Output of a DFT surrogate for possibly hypothetical materials (not simulated directly).

P63/mmc Ti3Al(10-10) on Cmc21 BaZnF4(110), fit 2; ML-r2SCAN+rVV10 (remark: this method failed a lab check); ideal work of separation (W_sep): 1.93 J m-2
P63mc CdS(11-20) on R-3m AgScO2(0001); ML-r2SCAN+rVV10 (remark: this method failed a lab check); ideal work of separation (W_sep): 1.18 J m-2
P3121 Se(10-10) on Pnma GdAlO3(001); ML-r2SCAN+rVV10 (remark: this method failed a lab check); ideal work of separation (W_sep): 0.49 J m-2
α-Al(111) on top of cuprite cuprous oxide (110); ML-r2SCAN+rVV10 (remark: this method failed a lab check); ideal work of separation (W_sep): 2.30 J m-2
body-centered cubic lithium(100) on top of orthorhombic dimolybdenum carbide (111), fit 2; ML-r2SCAN+rVV10 (remark: this method failed a lab check); ideal work of separation (W_sep): 2.53 J m-2
cubic lutetium monosulfide (100) on top of TiAl3-type NbGa3(001); ML-r2SCAN+rVV10 (remark: this method failed a lab check); ideal work of separation (W_sep): 1.94 J m-2
rhombohedral barium hexafluorostannate (11-20) on top of pyrochlore-type lanthanum zirconate (110); ML-r2SCAN+rVV10 (remark: this method failed a lab check); ideal work of separation (W_sep): 0.63 J m-2
trigonal magnesium chloride (0001) on top of cubic germanium(100), fit 3; ML-r2SCAN+rVV10 (remark: this method failed a lab check); ideal work of separation (W_sep): 0.20 J m-2
hexagonal zinc oxide (11-20) on top of cubic zinc telluride (110); ML-r2SCAN+rVV10 (remark: this method failed a lab check); ideal work of separation (W_sep): 0.52 J m-2
Pbca HfO2(010) on I-42m Ag2ZnSnS4(001); ML-r2SCAN+rVV10 (remark: this method failed a lab check); ideal work of separation (W_sep): 0.72 J m-2
hexagonal dihafnium sulfide (0001) on top of tetragonal molybdenum disilicide (110); ML-r2SCAN+rVV10 (remark: this method failed a lab check); ideal work of separation (W_sep): 4.33 J m-2
cubic potassium bromide (110) on top of hexagonal carbon(0001); ML-r2SCAN+rVV10 (remark: this method failed a lab check); ideal work of separation (W_sep): 0.23 J m-2